We used a machine-learned model to estimate what the named method would give for every value below; these are not calculations or measurements. Some random noise has been added.

Property: binding energy (energy released when two neutral defects form a neutral pair); system: the Mn-on-Si substitution with Ta occupying one Ge site as its nearest neighbour in SiGe, ordered as zinc blende (the real alloy is random); surrogate HSE06 value: 2.63 eV.
The surrogate HSE06 number for the binding energy (energy released when two neutral defects form a neutral pair) of the defect formed when a vacancy captures a single Ag interstitial in silicon is 4.0 eV.
The value we adopt for the surrogate HSE06 pair dissociation energy (energy needed to split the neutral pair into isolated neutral defects) of a complex of one Cl atom in an interstitial position and Mg substituting for Ge at nearest-neighbour separation in Ge is about 1.50 eV.
With the surrogate HSE06 functional, the pair binding energy (neutral charge states, negative if unbound) for Si (Fd-3m) containing Bi on the Si sublattice and Na substituting for Si as nearest neighbours works out to 2.06 eV.
Next is the defect in germanium made by adding H at an interstitial site to a vacancy decorated with four In on adjacent substitutional sites, where surrogate HSE06 puts the neutral-interstitial binding energy at 1.4 eV.
The binding energy (neutral pair relative to its separate neutral parts, positive if bound) that surrogate HSE06 assigns to interstitial B as a nearest neighbour of the Al-on-Ge substitution in Ge (Fd-3m) is 0.6 eV.
The surrogate HSE06 binding energy (drop in energy from two distant neutral defects to one neutral pair) for a pair of adjacent defects in Ge (Fd-3m) comprising substitutional Mg on the Ge site and the C interstitial is 1.9 eV.
With exchange and correlation described by surrogate HSE06, the defect-pair binding energy for the 1NN complex of the Si monovacancy with the S_Ge substitutional defect in SiGe (F-43m) (remark: all defects neutral) is about 2.8 eV.
For a pair of adjacent defects in Si comprising the Mn_i defect and substitutional Li, surrogate HSE06 gives the binding energy (cost of moving the two defects far apart, all species neutral) as 2.27 eV.
Surrogate HSE06 defect-pair binding energy (all species neutral, positive for attraction) for Ca substituting for Ge immediately neighbouring interstitial F in SiGe, ordered as zinc blende (the real alloy is random): 2.3 eV.
We report the surrogate HSE06 defect-defect binding energy for the 1NN complex of interstitial Al with an interstitial Hf atom in SiGe, ordered as zinc blende (the real alloy is random) (remark: all defects neutral) as 0.8 eV.
The predicted pair binding energy for substitutional Pt on the Si site adjacent to Cu at an interstitial site in SiGe (remark: all defects neutral), using surrogate HSE06, is 2.1 eV.
Method: surrogate HSE06; property: capture energy (drop in energy on adding one neutral interstitial to the neutral cluster); structure: an extra Mo atom between lattice sites trapped by the vacancy-dopant cluster BV in germanium; value: 4.5 eV.
For reference, the surrogate HSE06 sequential binding energy (energy with which the preformed neutral cluster holds one further neutral interstitial) for the W interstitial held at a cluster of four N substituted next to a vacancy in germanium is 3.5 eV.
For the nearest-neighbour pair of substitutional Sc on the Si site and a substitutional Cr atom in silicon, we find the surrogate HSE06 pair binding strength (energy by which the neutral pair lies below its separate neutral constituents) to be 2.1 eV.
Our surrogate HSE06 estimate of the association energy (energy released on pairing, with all species neutral) for Ta at an interstitial site and a single Ni interstitial side by side in silicon is about 1.0 eV.
